Estimates, from a fitted model

# ML-estimated elastic constant C33 [gigapascals]; ML-estimated volume per atom [Å³]; ML-estimated thermal conductivity [W/(m K)]
Fe4SGeEr2: 190, 15.68, 4.1
N1.95O0.05: 4.0, 19.06, 1.6
NbAlAs2O9: 80, 13.92, 3.4
PdP: 220, 15.45, 18
Ta2Ge: 350, 16.66, 14
CsV3Te2O12: 58, 14.90, 1.3
NdHf3Cl15 (space group R3m): 35, 27.9, 0.8
Rb2ErNi2Br9: 32, 30.7, 0.70